Approximate values: calculated results with some random noise added.

Method: approximate HSE06 hybrid DFT; property: association energy for Al_Si× + C_Si× -> (Al_Si-C_Si)× (positive = bound); structure: Al on Si's site next to C on Si's site in 4H-SiC (P63mc); value: 0.32 eV.
Using approximate HSE06 hybrid DFT, we find that the association energy for neutral defects (positive = bound) for a pair made of a zinc-site vacancy and hydrogen at an interstitial site in cubic TeZn is 3.2 eV.
Approximate HSE06 + SOC puts the E_seg (bulk → site) for Si-site B at the junction of amorphous Ti₀.₅₀Si₀.₅₀ with Si (sample no. 16, layer 1, site no. 1, local environment: 2 Ti, 4 Si) at -0.54 eV.
For the lithium interstitial defect at the interface formed by Si₀.₅Ge₀.₅ on the (110) face of silicon (incorporated dose: 1.19x10^14 at/cm2) (remark: the alloy is an ordered stand-in), the approximate r2SCAN meta-GGA ΔE (main interface site → interstitial site in Si interior) is 0.1 eV.
Here the φBp for a Rh/4H-SiC(0001̄) Schottky junction (remark: this method failed its lab check) is given by approximate r2SCAN with HSE06 band edges as about 1.70 eV.
If approximate HSE06 hybrid DFT is used for the In₀.₅Al₀.₅As/In₀.₅Ga₀.₅As(001) heterojunction with an interfacial S_As defect (incorporated dose: 1.44x10^14 at/cm2), the resulting energy change on moving the impurity from the main interface site to the As site in the first atomic layer of In₀.₅Ga₀.₅As is 0.00 eV.
The table lists the approximate HSE06 hybrid DFT association energy for neutral defects (positive = bound) for a pair made of an oxygen-site vacancy and an oxygen-site vacancy in O₄SiZr (I4₁/amd) as -0.20 eV.
For reference, the approximate r2SCAN meta-GGA ΔEm ([0 0 1] direction) for Li migration by the interstitial mechanism in SiO2 (P3221, α-quartz, charge +1) is about 0.4 eV.
With exchange and correlation described by approximate HSE06 hybrid DFT, the charge-state transition level (3+/+) under the CBM for a pair made of substitutional indium on the gallium site and a native gallium interstitial in monoclinic Ga₂O₃ is about 0.5 eV.
The φBp obtained with approximate r2SCAN with HSE06 band edges for largely disordered Sr₃Mo on HfSiO₄, interfacial oxygen 7 nm⁻² (remark: a learned potential made the glass; doubtful) is about 4.62 eV.
Density functional theory with approximate r2SCAN meta-GGA puts the migration barrier in all three dimensions for interstitial copper diffusion in diamond-cubic Ge (Fd3̄m, q = +1) (remark: The lowest form's or the saddle's largest moves, in the smaller cell and then in HSE06, add up to over 0.8 Å, so HSE06's value is less sure) at 0.5 eV.
For In replacing Ge or Si at the interface between Si₀.₅Ge₀.₅ and the Si(110) substrate (incorporated dose: 1.19x10^14 at/cm2) (remark: the alloy is an ordered stand-in), the E(solute at interface) − E(solute in bulk Si₀.₅Ge₀.₅) at the approximate HSE06 hybrid DFT level of theory is about 0.0 eV.
For Si-site As at the junction of amorphous Ti₀.₅₀Si₀.₅₀ with Si (sample no. 11, layer 1, site no. 3, local environment: 6 Ti, 2 Si), the shift in the Schottky barrier for electrons expected from approximate r2SCAN (Ansatz, on VASP's structure, k points: 4) is about -0.09 eV.
In the case of the antimony dopant replacing silicon at site 4 of atomic plane 3 (coordinated by 4 Si) at the interface between silicon and amorphous Co₀.₅₀Si₀.₅₀, sample 2, the shift in the Schottky barrier for electrons from approximate HSE06 + SOC is about -0.81 eV.
For Au on Si's site next to interstitial vanadium (V, which isn't a vacancy) in diamond cubic Si (Fd-3m), the association energy for neutral defects (positive = bound) at the approximate HSE06 hybrid DFT level of theory is about 2.55 eV.
The conduction band offset of the second layer with respect to the first layer obtained with approximate dielectric-dependent hybrid + SOC for CaSnO3/KNbO3 on CaSnO3(001) (remark: this method failed a lab check: barrier for electrons) is about -1.09 eV.
